| Crystal | Symmetry | System | Theory | Remark | Result |
|---|---|---|---|---|---|
| Sn₆NiHo₂ | Cmmm, #65 | - | ML-DFT-r2SCAN | - | shear modulus of elasticity 45.7 GPa |
| InS | I4/mmm, #139 | interstitial Ag atom | an ML model of the study of a defect (r²SCAN, against HSE06's band edges) | further charges may be stable | defect formation energy E_f (E_F at midgap, most favorable chemical potentials) 1.18 eV |
| Ca₂Ge₂Sb | P4/mbm, #127 | - | ML-r²SCAN+rVV10 | - | heat of formation -0.66 eV/atom |
| AgScZr₄Hf₄Se₁₆ | Amm2, #38 | Hf–Sc antisite pair, charge: 0 | ML-DFT-r2SCAN | - | energy cost of swapping two nearby atoms -0.09 eV |
| AlSb(100) covered by Sr₂ZnN₂(110) | - | - | ML-r²SCAN+rVV10 with HSE06 band edges | - | hole barrier from Sr₂ZnN₂ into AlSb -1.06 eV |
| InAs₀.₃₇₅P₀.₅₆₂₅Sb₀.₀₆₂₅/In₀.₅Al₀.₅As₀.₃₁₂₅Sb₀.₆₈₇₅ heterostructure, pseudomorphic on InAs(110) | - | - | ML-HSE06 + SOC | this method failed a lab check | hole barrier from InAs₀.₃₇₅P₀.₅₆₂₅Sb₀.₀₆₂₅ into In₀.₅Al₀.₅As₀.₃₁₂₅Sb₀.₆₈₇₅ -0.44 eV |
| TiLa₂O₅ | Cmcm, #63 | - | ML-r²SCAN+U | - | shear modulus of elasticity 37.7 GPa |
| Ti₃O₄ | P2₁/c, #14 | neutral O monovacancy, O-rich | ML-r²SCAN+rVV10 | - | formation enthalpy 6.02 eV |
| monolayer TiS3 on graphite | - | - | ML-r²SCAN+rVV10 with HSE06 band edges | this method failed a lab check | n-SBH 0.30 eV |
| ScCa₃B₉O₁₈ | P6₃/m, #176 | - | ML-DFT-r2SCAN | - | bulk modulus K 79 GPa |
| WSi₂(001)/CoCr₂O₄(100) stack | - | - | ML-r²SCAN+rVV10 with HSE06 band edges | this method failed a lab check | n-SBH 1.84 eV |
| LaAl₀.₂₅Sc₀.₇₅O₃/PbTiO₃ heterostructure, pseudomorphic on Ba₀.₅Ca₀.₅Zr₀.₂₅Hf₀.₇₅O₃(001) | - | - | an ML model of a dielectric-dependent hybrid + SOC | this method failed a lab check | electron barrier from LaAl₀.₂₅Sc₀.₇₅O₃ into PbTiO₃ -2.80 eV |
| SrHf₀.₂₅Sn₀.₇₅O₃/BaZr₀.₅Sn₀.₅O₃ heterostructure, pseudomorphic on YInO₃(001) | - | - | an ML model of a dielectric-dependent hybrid + SOC | this method failed a lab check | electron barrier from SrHf₀.₂₅Sn₀.₇₅O₃ into BaZr₀.₅Sn₀.₅O₃ 1.45 eV |
| GaLaAs₂(110) slab | Cmc2₁, #36 | - | ML-RPBE | - | hydrogen adsorption energy calculated with the RPBE functional 0.27 eV |
| VZnLiO₄ | Imma, #74 | - | ML-r²SCAN+U | - | bulk modulus K 122 GPa |
| Rb2ZrF6 | Pmn21 | - | ML-DFT-r2SCAN | - | total (electronic + ionic) dielectric constant 7.4 |
| Fe₂Ca | P6₃/mmc, #194 | - | ML-DFT-r2SCAN | - | bulk modulus K 64 GPa |
| GaNi₂Mg | Fm3̄m, #225 | - | ML-PBEsol + SOC | - | resistivity ρ at 300 K 7.8 micro-ohm cm |
| K3Cr(PO4)2 | C2/m | - | ML-r²SCAN+U | without LO-TO splitting | highest optical phonon frequency at Γ 1163 1/cm |
| CaZn2Sb2 | I4/mmm | (112) surface | ML-RPBE | - | ΔE_OH* (RPBE) -0.51 eV |
| SrH₂(011) covered by MnO(100) | - | - | ML-r²SCAN+rVV10 with HSE06 band edges | - | hole barrier from MnO into SrH₂ 0.95 eV |
| IrPd | P4/mmm | Ir and Pd on each other's sites, charge: 0 | ML-DFT-r2SCAN | - | energy cost of swapping two nearby atoms 0.10 eV |
| CsKCd2F6 | P4/mmm | - | ML-DFT-r2SCAN | - | hole eff. mass 1.12 m₀ |
| Co₃TiB₂ | R3̄m, #166 | - | ML-DFT-r2SCAN | - | heat of formation -0.41 eV/atom |
| VCoTe₃ bilayer | - | - | ML-r²SCAN+rVV10 | this method failed a lab check | energy per unit area required to separate the layers 0.359 J m⁻² |
| BaNaBSe₃(010) slab | C2/m, #12 | from the bulk band edges | ML-DFT-r2SCAN | - | IP 4.89 eV |
| CaHfO₃/BiAl₀.₅Y₀.₅O₃ heterostructure, pseudomorphic on BaSnO₃(001) | - | - | an ML model of a dielectric-dependent hybrid + SOC | this method failed a lab check | hole barrier from CaHfO₃ into BiAl₀.₅Y₀.₅O₃ -0.86 eV |
| amorphous 49.5SiO₂–47.4HfO₂–3.1Al₂O₃ (mol%) | - | - | ML-r²SCAN+rVV10 | a learned potential made the glass | mass density (ρ) 5.38 g/cm^3 |
| ScAuMgO₃(011̄2) slab | R3̄m, #166 | from the bulk band edges | ML-DFT-r2SCAN | - | IP 4.92 eV |
| monolayer PdSe2 on CuZn(110) | - | - | ML-r²SCAN+rVV10 with HSE06 band edges | this method failed a lab check | n-SBH 0.94 eV |
| WLu₂O₆ | P2₁2₁2₁, #19 | O-site F, in the growth that favours it most | ML-r²SCAN with HSE06 band edges | further charges may be stable | formation energy with the Fermi level at midgap -0.64 eV |
| Al₂ZnSeS₃(101) slab | P1, #1 | - | ML-DFT-r2SCAN | - | surface energy per unit area 0.63 J m⁻² |